Machine-learning estimates for possibly hypothetical materials (not calculations).

- cubic VPaBa2O6(311) (space group Fm-3m, No. 225): ML-DFT (r2SCAN) surface energy 1.22 J m-2